ML-r²SCAN gives Ba9Ti15PdAu6 (Cmc21) a reflectance at a wavelength of 550 nm of 50.9 %.

ML-r²SCAN predicts that Sc2Zr3Au2 (C2/m) has a reflectance at a wavelength of 550 nm of 56.0 %.

ML-r²SCAN gives SrPt3In12 (P4/mmm) a reflectance at a wavelength of 550 nm of 71.1 %.

ML-r²SCAN gives V3Cr2C6 (Cmmm) a reflectance at a wavelength of 550 nm of 53.1 %.

ML-r²SCAN predicts that Ti11Zn5Ir6Pd6 (P4/mmm) has a reflectance at a wavelength of 550 nm of 52.8 %.

ML-r²SCAN gives CaRhGa2 (Cmcm) a reflectance at a wavelength of 550 nm of 55.6 %.

ML-r²SCAN predicts that Sc6IrGa2 (Immm) has a reflectance at a wavelength of 550 nm of 50.2 %.

ML-r²SCAN predicts that La6In2N (Fm-3m) has a reflectance at a wavelength of 550 nm of 56.0 %.